Compound; Symmetry; Theory; Formation energy per atom [eV atom⁻¹]
FeHf2Ge2; C2/m, #12; ML-DFT-r2SCAN; -0.56
KBa2RuNb2O9; P1; ML-DFT-r2SCAN; -2.73
TcRePu2Ba4O12; P63/mmc, #194; ML-r2SCAN+U; -2.90
Rh5NiTa6; Immm, #71; ML-DFT-r2SCAN; -0.44
Sc6ZrS8; Fm-3m; ML-DFT-r2SCAN; -2.11
Zn2Sn2Ge2Te5Se; Pnnn; ML-r2SCAN+rVV10; -0.28
Mo3NaN4; R3m, #160; ML-DFT-r2SCAN; -0.56
HfPtGe; I4/mmm; ML-DFT-r2SCAN; -0.91
Cs2HfMgTeSe3; Pnma; ML-rev-vdW-DF2; -1.27
Y3TiGa10Ir2; Cmmm; ML-DFT-r2SCAN; -0.67
BiNb2SbN6; P21, #4; ML-r2SCAN+rVV10; -0.44
PoTe3; P-3m1, #164; ML-optB86b-vdW; 0.02
Sn5Zn3Ir2; P21, #4; ML-DFT-r2SCAN; -0.17
In5CoCa; P4/mmm, #123; ML-DFT-r2SCAN; -0.22
GdAl3O6; Pna21; ML-DFT-r2SCAN; -3.41
SnGaMn2Ti7C8; P4/mmm, #123; ML-DFT-r2SCAN; -0.67
Y7Zn10; R-3m; ML-DFT-r2SCAN; -0.36
LuZnCoO4; C2/m; ML-DFT-HSE06; -2.18
RhAc6O8; Fm-3m, #225; ML-r2SCAN+U+rVV10; -3.12
Pt2CuHo; P4/mmm; ML-DFT-r2SCAN; -0.93
TiZrGe2; P4/nmm, #129; ML-DFT-r2SCAN; -0.72
W2BiCr4La3O24; Pbcn, #60; ML-DFT-r2SCAN; -2.44
AgIrLa4Te2; P2/m, #10; ML-r2SCAN+rVV10; -1.15
calcium metaniobate; P42/n, #86; ML-r2SCAN+U; -3.08